Estimates, from a fitted model

Columns: ML-estimated Debye temperature [K]; ML-estimated melting temperature T_m [K]
Cu₅SB₂ is 354 1303
Ca2Zn2GeAs2O2 is 310 1474
LuGe₂ is 284 1446
In₂Mg₃ is 228 713
Au₀.₀₈Pd₀.₉₂Te₂ is 207 994
CrNiGe is 358 1302
Pt₃Bi₄Gd₃ is 179 1537
RhTi3 is 254 1631